Compound; Symmetry; Theory; m_h* [m₀]
Na₃TcH₇; No. 194; ML-r²SCAN; 23
Gd2AcPuO8; P2/m; ML-r²SCAN; 2.1
K₃RhCl₆; No. 14; ML-r2SCAN+rVV10; 14
Rb₂Tl₂PtO₆; No. 51; ML-r²SCAN; 2.5
K₂CdZn₂S₄; No. 12; ML-r²SCAN; 1.1
Gd₂Te₄SeO₁₄; No. 2; ML-r²SCAN; 6
SrCuSbTe₃; No. 11; ML-r2SCAN+rVV10; 0.9
Ca₃Ta₂O₈; No. 64; ML-r²SCAN; 5
C₄₁I₃₅FeNP₂; No. 1; ML-r2SCAN+rVV10; 7
Na₂MgSiS₄; No. 15; ML-r2SCAN+rVV10; 1.9
Al₂Si₄O₉; No. 9; ML-r²SCAN; 3.1
KCaSb; No. 216; ML-r2SCAN+rVV10; 5